Calculated results with some random noise added

Within approximate HSE06, the Li_i-Al_Ga associate in wurtzite GaN (space group P6_3mc, No. 186) is found to have a pair binding energy (isolated defects minus complex) for neutral defects of 0.52 eV.
The Ge_Si-Au_Si associate in diamond cubic Si was studied in approximate HSE06, where its pair binding energy (isolated defects minus complex) for neutral defects equals 0.15 eV.
Within approximate HSE06, the H_i-W_Hf associate in monoclinic HfO2 is found to have a pair binding energy (isolated defects minus complex) for (W_Hf–H_i)^+1 formed from W_Hf^0 + H_i^+1 of -0.43 eV.
Within approximate HSE06, In interstitial migration in Al2O3 (space group C2/m, No. 12) (θ-phase, triply positive) (remark: The r2SCAN search in the smaller supercell gave a path whose top lies 0.5 eV above this path's highest saddle in that same cell; In r2SCAN a form with the displaced host atom further from the guest, or the host further rearranged, lies up to 0.5 eV below the lowest compact form; The r2SCAN search in 100 sites also met a path whose top is at only about 0.8 eV) is found to have a migration barrier height along [0 1 0] of 1.26 eV.
Within approximate HSE06, the v_Ga-O_As associate in zinc-blende GaAs (space group F-43m, No. 216) is found to have a trap level E_t − E_v (−1/−2) of 0.26 eV.
Within approximate HSE06, N on O's site next to interstitial H in HfSiO4 (space group I41/amd) (remark: N_O–H_i(-2) is lower with its parts further apart) is found to have a pair binding energy (isolated defects minus complex) for (N_O–H_i)^-2 formed from N_O^-1 + H_i^-1 of -0.64 eV.
Within approximate HSE06, the v_Si-C_Si associate in zinc-blende Si0.5Ge0.5 (an ordered alloy) (remark: C_Si–v_Si(0) can rearrange into a lower defect; C_Si–v_Si can rearrange into a lower defect) is found to have a trap level E_t − E_v (0/−1) of 0.35 eV.
Within approximate HSE06, the v_N-Ge_Al associate in wurtzite AlN (space group P6_3mc, No. 186) is found to have a pair binding energy (isolated defects minus complex) for neutral defects of 2.83 eV.
Within approximate HSE06, the v_O-Y_Hf associate in ordered Hf0.5Zr0.5O2 (space group Pc, No. 7) (an ordered alloy) is found to have a pair binding energy (isolated defects minus complex) for neutral defects of 3.85 eV.
Within approximate HSE06, the Zn_Ga-Li_Ga associate in monoclinic Ga2O3 is found to have a trap level E_t − E_v (−1/−2) of 1.8 eV.
P on C's site next to vanadium (V, which isn't a vacancy) on Si's site in 4H-SiC (space group P63mc) was studied in approximate HSE06, where its trap level E_t − E_v (+1/0) equals 1.44 eV.
The Si_N-Ge_Si associate in beta-Si3N4 (space group P6_3/m, No. 176) was studied in approximate HSE06 (remark: Ge_Si–Si_N(+1) can rearrange into a lower defect; the host may rearrange around Ge_Si–Si_N(+1); Ge_Si–Si_N can rearrange into a lower defect), where its trap level E_t − E_v (+1/−1) equals 2.46 eV.